Neural-network predictions for known or invented materials:

RhB (P2$_1$2$_1$2$_1$) by ML-r2SCAN → plasma frequency 1.92 eV
AlCuBa$_4$ (C2/c) by ML-r2SCAN → plasma frequency 1.64 eV